Machine-learning estimates (not first-principles results):

Q: What does ML-r²SCAN+U and HSE06 give for RbLi2FeV2O8 (space group P-3)?
A: The high-frequency dielectric constant is 3.6.

Q: What does ML-r²SCAN and r²SCAN+rVV10 give for Sr3YBiS6 (space group R-3c)?
A: The high-frequency dielectric constant is 6.0.

Task: estimate the ML-DFT (r2SCAN) result for NaInS2 (space group No. 166).
Answer: electronic contribution to the dielectric constant from r2SCAN 5.4

Q: What does ML-hybrid DFT (HSE06) give for SrB2O6 (space group Cmce)?
A: The high-frequency dielectric constant is 2.6.

Q: What does ML-r²SCAN and HSE06 give for Na2SiS3 (space group No. 14)?
A: The high-frequency dielectric constant is 3.6.

Q: What does ML-HSEsol give for ZnSiAs2 (space group No. 122)?
A: The high-frequency dielectric constant is 10.

Q: What does ML-DFT (r2SCAN) give for La3BiS3 (space group No. 161)?
A: The electronic contribution to the dielectric constant from r2SCAN is 11.

Task: estimate the ML-hybrid DFT (HSE06) result for Ca2Zn2Sb2O (space group No. 1).
Answer: high-frequency dielectric constant 9

Q: What does ML-r²SCAN and r²SCAN+rVV10 give for Sc3RhS6 (space group No. 22)?
A: The high-frequency dielectric constant is 9.

Q: What does ML-DFT (r2SCAN) give for Pr7Ta3S18 (space group No. 1)?
A: The high-frequency dielectric constant is 9.

Q: What does ML-r²SCAN and HSE06 give for YAg7Al6O14 (space group No. 148)?
A: The high-frequency dielectric constant is 4.6.

Q: What does ML-r²SCAN+U and HSE06 give for Rb5Sb3O6 (space group No. 122)?
A: The high-frequency dielectric constant is 3.2.

Task: estimate the ML-r²SCAN and r²SCAN+rVV10 result for Cs2Te (space group No. 194).
Answer: high-frequency dielectric constant 4.3

Task: estimate the ML-DFT (r2SCAN) result for MgGa10O16 (space group No. 56).
Answer: high-frequency dielectric constant 3.8

Task: estimate the ML-hybrid DFT (HSE06) result for Mg2CdHgS4 (space group No. 121).
Answer: high-frequency dielectric constant 4.8

Task: estimate the ML-hybrid DFT (HSE06) result for Cs4V2O3S4 (space group No. 62).
Answer: high-frequency dielectric constant 3.4

Task: estimate the ML-DFT (r2SCAN) result for KCuHfSeS2 (space group No. 63).
Answer: electronic contribution to the dielectric constant from r2SCAN 6.8

Task: estimate the ML-DFT (r2SCAN) result for SiGe10 (space group No. 119).
Answer: high-frequency dielectric constant 16

Q: What does ML-DFT (r2SCAN) give for ZnBa2Si3N6 (space group C2)?
A: The electronic contribution to the dielectric constant from r2SCAN is 5.0.

Task: estimate the ML-r²SCAN+U and HSE06 result for MgZnCuF6 (space group No. 163).
Answer: high-frequency dielectric constant 2.2

Q: What does ML-DFT (r2SCAN) give for Ba3P6Te6N8 (space group No. 147)?
A: The high-frequency dielectric constant is 6.6.

Q: What does ML-hybrid DFT (HSE06) give for Sr3GeRh4O11 (space group No. 21)?
A: The high-frequency dielectric constant is 4.7.

Q: What does ML-PBE0 give for Ba2LaNbO6 (space group R-3m)?
A: The high-frequency dielectric constant is 4.1.

Task: estimate the ML-hybrid DFT (HSE06) result for Sr2FeO3F (space group No. 129).
Answer: high-frequency dielectric constant 3.7

Task: estimate the ML-DFT (r2SCAN) result for ZnMoS4 (space group No. 82).
Answer: electronic contribution to the dielectric constant from r2SCAN 6.9

Task: estimate the ML-HSE06, on the structure from r²SCAN result for Ba2B2O5 (space group P4mm).
Answer: high-frequency dielectric constant (HSE06) 2.8

Task: estimate the ML-hybrid DFT (HSE06) result for Ba2As6O11 (space group No. 1).
Answer: high-frequency dielectric constant 3.4

Task: estimate the ML-DFT (r2SCAN) result for Cs5SbS4Cl2 (space group Amm2).
Answer: electronic contribution to the dielectric constant from r2SCAN 2.9

Task: estimate the ML-DFT (r2SCAN) result for MgY4S7 (space group No. 216).
Answer: electronic contribution to the dielectric constant from r2SCAN 5.2

Task: estimate the ML-DFT (r2SCAN) result for Li4HgP2 (space group No. 156).
Answer: electronic contribution to the dielectric constant from r2SCAN 8

Q: What does ML-hybrid DFT (HSE06) give for K2Na3Sb3O10 (space group No. 15)?
A: The high-frequency dielectric constant is 2.9.

Q: What does ML-DFT (r2SCAN) give for CaZnOTe (space group No. 186)?
A: The high-frequency dielectric constant is 5.7.